Machine-learning estimates, not calculations

palladium(001) coating on calcium tungstate (001)
functional: ML-predicted r²SCAN+rVV10
remark: this method failed a lab check: a work of adhesion's change between two substrates
separation work: 0.8 J/m2

manganese dioxide (100) [P42/mnm] deposited on indium disilicate (110) [C2/m]
functional: ML-predicted r²SCAN+rVV10
ideal work of separation (W_sep): 0.9 J/m2

zirconium dichloride (0001) [R3m] deposited on praseodymium(III) oxide (0001) [P-3m1]
functional: ML-predicted r²SCAN+rVV10
ideal work of separation (W_sep): 0.3 J/m2

P42/mnm TiO2(100) on I41/amd ScVO4(100)
functional: ML-predicted r²SCAN+rVV10
ideal work of separation (W_sep): 0.3 J/m2

magnesium(0001) coating on magnesium titanate (0001)
functional: ML-predicted r²SCAN+rVV10
remark: this method failed a lab check: a work of adhesion's change between two substrates
separation work: 0.7 J/m2

Cmcm NiB(111) on I4/mmm In(101)
functional: ML-predicted r²SCAN+rVV10
ideal work of separation (W_sep): 1.6 J/m2

scandium trialuminide (100) [Pm-3m] deposited on copper germanium selenide (010) [Cc]
functional: ML-predicted r²SCAN+rVV10
remark: this method failed a lab check: work of separation
ideal work of separation (W_sep): 1.5 J/m2

R-3m RbLaSe2(10-14) on F-43m ZnS(110)
functional: ML-predicted r²SCAN+rVV10
ideal work of separation (W_sep): 0.4 J/m2

lanthanum(111) coating on tin monoxide (001)
functional: ML-predicted r²SCAN+rVV10
remark: this method failed a lab check: a work of adhesion's change between two substrates
separation work: 1 J/m2

Fm-3m Ag(100) on I-42d ZnGeAs2(100)
functional: ML-predicted r²SCAN+rVV10
remark: this method failed a lab check: work of separation
ideal work of separation (W_sep): 1.3 J/m2

yttrium disilicide (10-10) [P6/mmm] deposited on hafnium(0001) [P63/mmc]
functional: ML-predicted r²SCAN+rVV10
ideal work of separation (W_sep): 3.7 J/m2

P63/mcm Mn5Ge3(10-10) on R-3c AlF3(01-12)
functional: ML-predicted r²SCAN+rVV10
remark: this method failed a lab check: work of separation
ideal work of separation (W_sep): 0.5 J/m2

Ti3AlC(100) [Pm-3m] deposited on potassium chloride (100) [Fm-3m]
functional: ML-predicted r²SCAN+rVV10
remark: this method failed a lab check: work of separation
ideal work of separation (W_sep): 0.4 J/m2

cobalt(10-11) [P63/mmc] deposited on vanadium(110) [Im-3m]
functional: ML-predicted r²SCAN+rVV10
ideal work of separation (W_sep): 5.7 J/m2

iron palladium (001) [P4/mmm] deposited on LiPd(10-10) [P-6m2]
functional: ML-predicted r²SCAN+rVV10
ideal work of separation (W_sep): 3.5 J/m2

P-62m CaAgAs(10-10) on P-421m BaS3(100)
functional: ML-predicted r²SCAN+rVV10
ideal work of separation (W_sep): 1.5 J/m2